Output of a DFT surrogate for known or invented materials (not calculations).

MoSeS3Cl (P-1)
functional: ML-r²SCAN+rVV10
E(VB) − E(VB−1): 0.221 eV